ML estimates for possibly hypothetical materials (not first-principles results):

ML-r²SCAN+rVV10 run on Cs2CaBr3Cl (space group Immm, No. 71) finished: CBM effective mass = 0.40 m0
ML-r²SCAN run on Sr3CaSb2O9 (space group Amm2, No. 38) finished: CBM effective mass = 0.45 m0
ML-r²SCAN+rVV10 run on CaCd3S4 (space group P1, No. 1) finished: CBM effective mass = 0.258 m0
ML-r²SCAN+U run on NbW3(NO4)6 (space group P1, No. 1) finished: CBM effective mass = 6.3 m0
ML-r²SCAN+rVV10 run on C16H14BAs6Tl (space group P2_1, No. 4) finished: CBM effective mass = 2.35 m0
ML-r²SCAN, without spin-orbit coupling, over all directions run on Cs5Ag2PO4 (space group P-42m, No. 111) finished: CBM effective mass = 0.95 m0
ML-r²SCAN run on Pb6O(TlO3)3F (space group Pbcm, No. 57) finished: CBM effective mass = 0.50 m0
ML-HSE06 with spin-orbit coupling where it matters, over all directions run on AgLiCa4Sb2O2 (space group P2/m) finished: CBM effective mass = 0.30 m0
ML-r²SCAN+rVV10 run on PbMgI4 (space group C2/m, No. 12) finished: CBM effective mass = 0.48 m0
ML-r²SCAN run on Ga2HfO5 (space group Cc, No. 9) finished: CBM effective mass = 0.36 m0
ML-r²SCAN+rVV10 run on Ge11H11ClN4O2 (space group R3, No. 146) finished: CBM effective mass = 1.32 m0
ML-r²SCAN+rVV10 run on Tl2Li2GeTe4 (space group Fmm2, No. 42) finished: CBM effective mass = 0.35 m0